Surrogate-model predictions

cubic BAs, Sr on B's site next to interstitial F; ML-estimated HSE06; binding energy of the neutral pair 2.03 eV
MgO (Fm-3m), Zn substituting for Mg next to Na occupying one Mg site; surrogate HSE06 (remark: shallow levels aren't counted); transition level above valence band (0/-1) 1.44 eV
monoclinic ZrO2, substitutional Si on the Zr sublattice next to a N interstitial; ML-HSE06; complex binding energy for total charge -1 1.21 eV
rutile GeO2 (P42/mnm), magnesium at a germanium site next to a hydrogen atom at an interstitial site; ML-HSE06; binding energy of the +1 complex 0.73 eV
alpha-quartz SiO2 (P3221), Ge on Si's site next to P on Si's site; surrogate HSE06; binding energy when E_F lies at the conduction band's bottom 0.53 eV
bixbyite Y2O3, Na substituting for Y in the first coordination shell of N on the O sublattice; estimated HSE06 (remark: shallow levels aren't counted); +4/+3 level below the conduction band minimum 5.25 eV
WS2, La(i) carrying total charge +3, bulk 2H; surrogate r2SCAN; kinetic barrier to long-range diffusion 1.47 eV
Hf0.5Zr0.5O2 in hafnia's polar orthorhombic form, with Hf and Zr in alternate (001) planes, single F interstitial immediately neighbouring Ta substituting for Zr; estimated HSE06 (remark: shallow levels aren't counted); (+2/+1) level measured from the valence band maximum 0.51 eV
CuAu-I ordered InGaAs2, one O atom in place of a host As atom in the first coordination shell of the Zr-on-In substitution, an ordered alloy; estimated HSE06; equilibrium binding energy at the conduction band's bottom 0.28 eV
BeO (P63mc), interstitial iodine diffusion, wurtzite, charge +1; ML-estimated r2SCAN; long-range migration barrier 1.84 eV
wurtzite AlN, Mn on Al's site next to Nb on Al's site; ML-estimated HSE06 (remark: shallow levels aren't counted); transition level above valence band (+2/+1) 1.17 eV
baddeleyite-type HfO2, Nb_Hf-P_O complex; surrogate HSE06 (remark: shallow levels aren't counted); charge transition level (+4/+2) below the conduction band minimum 3.57 eV
zircon, ZrSiO4, Fe on Si's site next to Y on Si's site; ML-predicted HSE06 (remark: shallow levels aren't counted); transition level for 0/-1 relative to the VBM 1.39 eV
bixbyite Sc2O3, Mg at a site normally held by Sc next to substitutional Sr on the Sc site; surrogate HSE06; stabilization energy of the pair in Mg_Sc(0) + Sr_Sc(0) → Mg_Sc–Sr_Sc(0) 0.98 eV
4H-SiC (P63mc), Al-on-Si substitution and Sc substituting for C on neighbouring sites; ML-HSE06; charge-conserving binding energy for Al_Si(-1) + Sc_C(-1) → Al_Si–Sc_C(-2) -0.77 eV
zinc-blende GaSb, Y_Ga substitution beside tellurium in place of one antimony atom; estimated HSE06; binding energy evaluated at mid-gap 0.21 eV